Machine-learned estimates follow: all values approximate what the named method would give, and none is a calculation or measurement. Some random noise has been added.

The ML-predicted r2SCAN result for the segregation energy per dopant atom of a single Li interstitial at the interface of TiC (rock salt) on Ge(111) (remark: an idealized interface) is 0.2 eV.
Modelling the 1NN complex of a single Se atom replacing Ge with a vacancy on the Si sublattice in SiGe, ordered as zinc blende (the real alloy is random) with ML-predicted HSE06, one finds that the defect-pair binding energy (all species neutral, positive for attraction) is 2.3 eV.
For a layer of Nb(110) on a substrate of rock salt-type TiN(110) with S at a coverage of 2/3 ML sandwiched between them (remark: this method has passed no lab check, and failed one on pairs that react), the ML-predicted r2SCAN+rVV10 relaxed interfacial work of separation is about 2.16 J/m².
With the ML-predicted HSE06 functional, the pairing energy (isolated neutral defects minus neutral pair, positive if bound) for substitutional P on the Ca site next to an extra B atom between lattice sites in CaF2 (Fm-3m) works out to 4.7 eV.
ML-predicted HSE06 puts the neutral complex binding energy for the 1NN complex of the V_Ga defect with Sb substituting for Ga in GaAs (F-43m) at about 2.4 eV.
